Calculated results with some random noise added

Ge on Si's site next to a vacancy of Si in diamond cubic Si [Fd-3m] was studied in approximate DFT-HSE06 (remark: the host may rearrange around Ge_Si–v_Si(-2); the host may rearrange around v_Si(-2)), where its binding energy (positive if they attract) (Ge_Si(0) + v_Si(-2) → Ge_Si–v_Si(-2)) equals 0.03 eV.
Within approximate DFT-HSE06, Sc on Ga's site next to interstitial N in wurtzite GaN [P63mc] is found to have a binding energy (positive if they attract) (Sc_Ga(0) + N_i(+2) → Sc_Ga–N_i(+2)) of 0.25 eV.
Within approximate DFT-HSE06, a Mg–Ga defect pair (Mg_Ga–Ga_As) in gallium arsenide (GaAs) is found to have a binding energy (positive if they attract) (between neutral defects) of 0.91 eV.
A F–Mg defect pair (F_i–Mg_Si) in 4H-SiC was studied in approximate DFT-HSE06, where its binding energy (positive if they attract) (Fermi level at mid-gap) equals 1.03 eV.